Estimated by a model fitted to DFT

zinc-blende GaP, Na substituting for Ga paired with Zn substituting for Ga by ML-HSE06 (remark: shallow levels aren't counted) => ε(-1/-2) above the valence band maximum 0.58 eV